Si:H glass (54 at.% Si and 46 at.% H, density 2.215 g/cm³) was studied in ML-r2SCAN+rVV10 (remark: a learned potential made the glass), where its elastic modulus equals 89 GPa. Within ML-HSE06+SOC, the AlAs0.875P0.125/In0.6875Al0.1875Ga0.125P heterojunction, pseudomorphic on GaAs(001) (remark: this method failed a lab check) is found to have a CBO (In0.6875Al0.1875Ga0.125P − AlAs0.875P0.125) of 0.07 eV. Within ML-r2SCAN, the BP(001)/MoP interface is found to have an interface energy per unit area of 1.67 J/m². The (100) surface of P2SiSe3 in Cmc21 was studied in ML-r2SCAN+rVV10, where its valence band maximum below the vacuum level equals 5.51 eV. Rb2Mn2AgO8 in Cmmm was studied in ML-r2SCAN, where its estimated energy gap equals 0.06 eV. Within an ML model of the study of adsorption in HSE06+D4 (starting from r2SCAN's structures), the (101) CaPtAsYO6 surface in Pc is found to have a HSE06+D4 adsorption energy of hydrogen of -1.14 eV. Within ML-r2SCAN+rVV10, PuPS4 in P-1 is found to have a bulk modulus B0 of 25.8 GPa. Within ML-HSE06, CsMnCl3·2H2O in Pcca is found to have an estimated energy gap of 5.51 eV. Sr2ZnTeO6 in P21/c was studied in ML-r2SCAN, where its electronic part of the relative permittivity (εel) equals 3.90. Within ML-r2SCAN+rVV10, Hf3Ti6B4Se18S6 in P-1 is found to have an effective mass of holes of 1.05 m₀. Within ML-HSE06, MgPd2Te in P4/mmm is found to have an estimated energy gap of 0.00 eV. Within ML-r2SCAN, Pb4TiSn3O16 in P2 is found to have an estimated energy gap of 1.09 eV. Within ML-r2SCAN+rVV10, Be4TeS3 in Pmm2 (remark: without LO-TO splitting) is found to have a highest optical phonon frequency at Γ of 639 1/cm. Within ML-r2SCAN, YTiTl2CrSe6 in Cc is found to have an electron band mass of 1.42 m₀. glassy FeBP (atomic ratio Fe:B:P = 79:7:14) was studied in ML-r2SCAN (remark: a learned potential made the glass), where its energy of formation from the elements equals -0.06 eV/atom. Within an ML model of a calculation of effective masses (r2SCAN on HSE06+D3's structure, without spin-orbit coupling), NaHTe in Pbca is found to have a ⟨mh*⟩ of 1.11 m₀.